At the ML-r²SCAN+rVV10 level, a neutral Br monovacancy in Cs₄KLiSb₂Br₁₂ (Fm3̄m, no. 225) (bromine chemical potential at its upper limit) shows a defect formation enthalpy ΔHf of 2.43 eV.